Q: What does ML-r2SCAN with HSE06 band edges give for the TaSi2–Ge (110) interface (remark: this method failed a lab check)?
A: The electron barrier is 0.54 eV.